crystal; space group; theory; result
CoNi2RhIr; P21/m, #11; ML-r2SCAN; plasma energy ħω_p 3.94 eV
ordered Mg2In2.5Al0.5; P4/m, #83; ML-r2SCAN, from the Fermi surface; average plasma frequency ωp 8.00 eV
Ca5Pd2Ge; Ama2, #40; ML-r2SCAN; plasma energy ħω_p 2.12 eV
MgAg6Sb; P4/mmm, #123; ML-r2SCAN; plasma energy ħω_p 6.01 eV
AgZn2Al2; R-3m; ML-r2SCAN; plasma energy ħω_p 8.01 eV
LaAu3Al3; Pmmn, #59; ML-r2SCAN; plasma energy ħω_p 4.22 eV
NaCuBi17Te4; I-4m2, #119; ML-r2SCAN+rVV10; plasma energy ħω_p 3.22 eV
La3Pd2CuIn3; R3m, #160; ML-r2SCAN; plasma energy ħω_p 2.99 eV
Ti3CoN; Cmcm, #63; ML-r2SCAN; r2SCAN plasma frequency 2.38 eV
TiAuAl2; P4/mmm, #123; ML-r2SCAN; plasma energy ħω_p 4.52 eV
La2NiAl7; P-62m; ML-r2SCAN; plasma energy ħω_p 3.07 eV
V4Mn5Ga; P4/mmm; ML-r2SCAN; plasma energy ħω_p 3.56 eV
CaPt8P2; C2/m, #12; ML-r2SCAN; plasma energy ħω_p 3.60 eV
Zr3La5; P3m1, #156; ML-r2SCAN; plasma energy ħω_p 2.59 eV
Li2Zn2FeCu4Ir; Amm2, #38; ML-r2SCAN; plasma energy ħω_p 3.54 eV
ScCoPdSn; P4/nmm, #129; ML-r2SCAN; plasma energy ħω_p 3.50 eV